Estimated by a model fitted to DFT

At the ML-estimated r²SCAN+rVV10 level, LaPd<sub>3</sub> (100) on Ba<sub>2</sub>Bi<sub>2</sub>O<sub>5</sub> (011) (remark: this method failed a lab check: work of separation) shows an interfacial work of separation of 1.3 J/m2. According to ML-estimated r²SCAN+rVV10, a Fe (110) coating on ReB<sub>2</sub> (11−20) (remark: this method has passed no lab check, and failed one on pairs that react) has an interfacial work of separation of 4.84 J/m2.